Estimates for ideal, clean interfaces

With ML-estimated r2SCAN+rVV10, we obtain for the TaB2(10-11)/Hf2Si(101) interface a work of separation of 3.11 J/m².
With ML-estimated r2SCAN+rVV10, we obtain for P-6m2 MoC(11-20) on I4/mmm Ba2ZnN2(001) (remark: this method failed a lab check: work of separation) a work of separation of 1.77 J/m².